Estimates for ideal, clean interfaces

HoRh(100) [Pm-3m]/Ba4As2O(101) [I4/mmm] was studied in estimated r²SCAN+rVV10 (remark: this method failed a lab check: work of separation), where its work of separation equals 1.72 J/m². Within estimated r²SCAN+rVV10, MgPd(110) [Pm-3m]/GaO2H(100) [Pnma] (remark: this method failed a lab check: work of separation) is found to have a work of separation of 0.71 J/m². Within estimated r²SCAN+rVV10, Au(111) [Fm-3m]/SrTl(110) [Pm-3m] is found to have a work of separation of 2.05 J/m². Within estimated r²SCAN+rVV10, BaF2(111) [Fm-3m]/ZnS(0001)A [P63mc] is found to have a work of separation of 0.58 J/m².